Estimates only: a machine-learned model predicted what each named method would give, and no value below is a calculation or measurement. Some random noise has been added.

For the best-site segregation energy (interface minus semiconductor interior) of substitutional Se on the Ge site at the Ge (110) face beneath a layer of TaPd2 (remark: an idealized interface), ML-DFT (r2SCAN) yields -2.17 eV.
Going by ML-DFT (r2SCAN), the segregation energy per atom (most stable interface position minus a position inside the semiconductor) for an interstitial Fe atom in the interfacial region of Pt2Sn3/Si (110) (remark: an idealized interface) should be -1.4 eV.
Going by ML-hybrid DFT (HSE06), the binding energy (positive if bound) for neutral defects for the (Li_i–Cr_Si) defect complex in zincblende Si0.5Ge0.5 (long-range-ordered alloy) should be 1.5 eV.
The ML-hybrid DFT (HSE06) complex binding energy for neutral pair from neutral constituents (positive if bound) for a nearest-neighbor Fe_{Ge}–Mn_{Si} pair in zincblende SiGe (F-43m, ordered alloy phase) is 1.8 eV.
Question: For the Rh (001)/LaScO3 (100) (orthorhombic perovskite type) interface after the addition of O at a coverage of 0.58 ML (remark: not checked against measurements), what is the interfacial work of separation (both surfaces relaxed, impurity retained by the one that binds it more strongly) in ML-DFT (r2SCAN)? Answer: about 1.31 J m⁻².
For the Cl_i defect at the junction of Sr and Si (110) (remark: an idealized interface), ML-DFT (r2SCAN) gives the dopant segregation energy as about -7.0 eV.
Within the ML-r2SCAN+rVV10 approximation, the relaxed work of separation for Al (111) bonded to MoSi2 (101) (molybdenum disilicide type) with N impurities at 1.1e15 cm⁻² in between (remark: this method has passed no lab check, and failed one on pairs that react) takes the value 1.1 J m⁻².
In this work, the binding energy Eb (energy released on pairing) for neutral pair from neutral constituents for Co on Cu's site next to interstitial H in Cu2O (Pn-3m) at the ML-hybrid DFT (HSE06) level is about 2.1 eV.
Result for the La (111)/TaB (111) (CrB type) stack with 2.0 atoms of H per square nanometre between the layers (remark: not checked against measurements), ML-DFT (r2SCAN) level, film-substrate work of separation (including relaxation, with the impurity remaining on the surface where it is more stable): 2.6 J m⁻².
For W (110) deposited over 7.2e14 Si atoms per square centimetre on NaF (001) (rock salt type) (remark: this method failed a lab check: a work of adhesion's change between two substrates), we find the ML-r2SCAN+rVV10 work of separation to be about 0.3 J m⁻².
With exchange and correlation described by ML-DFT (r2SCAN), the work of separation (relaxed separated slabs minus the joined interface, per unit area, with the impurity on its preferred side) for the Be (0001)/YB2 (10-11) (aluminium diboride type) boundary decorated with 6.3 atoms of Mn per square nanometre (remark: not checked against measurements) is about 2.9 J m⁻².
The ML-DFT (r2SCAN) value of the segregation energy (best interface site versus semiconductor bulk, negative values favour pile-up) for Sb on the Si sublattice at the interface between Ca and Si (100) (remark: an idealized interface) is -2.9 eV.
With ML-hybrid DFT (HSE06), the binding energy E<sub>b</sub> (energy cost of separating the pair) for neutral pair from neutral constituents for the Hf-Ta pair (Hf<sub>In</sub>–Ta<sub>i</sub>) in InP is 0.82 eV.
We report the ML-DFT (r2SCAN) segregation energy per dopant atom for Al occupying one Si site sitting between the TixSi1−xO2 (x = 0.8) film and the SiGe (100) surface (remark: an idealized interface; a learned potential made the glass) as -0.81 eV.
